Neural-network predictions for real and hypothetical materials (not simulated directly)

According to ML-r²SCAN, quasi-harmonic to first order, V17Ti2 (space group P6_3/mmc) has a mean linear thermal expansion at 300 K by r2SCAN of 7.2 10⁻⁶/K.

According to ML-r²SCAN, quasi-harmonic to first order, Cu16IrRh7 (space group Cmcm) has a mean linear thermal expansion at 300 K by r2SCAN of 11.7 10⁻⁶/K.

At the ML-r²SCAN+U level, V2BaO4 (space group I4_1/a) shows a mean linear thermal expansion at 300 K of 7.5 ppm/K.

According to ML-r²SCAN, SnZnNa2S4 (space group I-4) has a mean linear thermal expansion at 300 K of 12.8 ppm/K.

At the ML-r²SCAN level, ZnAu3Ag4 (space group Immm) shows a mean linear thermal expansion at 300 K of 19.8 ppm/K.

According to ML-r²SCAN, quasi-harmonic to first order, ordered Sr0.5Ca0.5LaOF3 (space group P4mm) has a mean linear thermal expansion at 300 K by r2SCAN of 17.1 10⁻⁶/K.

According to ML-r²SCAN, MnIn3Ge4Pd13Rh (space group Pmm2) has a mean linear thermal expansion at 300 K of 13.7 ppm/K.

At the ML-r²SCAN level, Y3Sc5N8 (space group R-3m) shows a mean linear thermal expansion at 300 K of 9.2 ppm/K.

At the ML-r²SCAN, quasi-harmonic to first order level, Ni5Sc4Y5Li (space group C2/m) shows a mean linear thermal expansion at 300 K by r2SCAN of 12.6 10⁻⁶/K.

According to ML-r²SCAN+rVV10, quasi-harmonic to first order, SnCu6O8 (space group Fm-3m) has a mean linear thermal expansion at 300 K by r2SCAN of 6.4 10⁻⁶/K.

According to ML-r²SCAN, quasi-harmonic to first order, ordered HfSn0.125Si0.875 (space group P-1) has a mean linear thermal expansion at 300 K by r2SCAN of 7.9 10⁻⁶/K.

At the ML-r²SCAN, quasi-harmonic to first order level, Hf3Sn (space group Cmcm) shows a mean linear thermal expansion at 300 K by r2SCAN of 8.4 10⁻⁶/K.